Mn9Nb4InFeSn(110) (F-43m, cubic)
functional: ML-r2SCAN
work function φ: 4.08 eV

Zr2Cu(10-10) (P63/mmc, hexagonal)
functional: ML-r2SCAN
work function φ: 3.63 eV

Y2Ti2N3 (C2/m), (11-3) surface
functional: ML-r2SCAN
work function φ: 2.89 eV

Pb6Te5(11-2) (C2/m, monoclinic)
functional: ML-r2SCAN+rVV10
work function φ: 3.85 eV